AlTaO4 (#152) / ML-r2SCAN / normal-incidence reflectance below the band gap: 0.0579
Rb7Dy3Ge4Se16 (#59) / ML-r2SCAN and r2SCAN+rVV10 / normal-incidence reflectance below the band gap: 0.141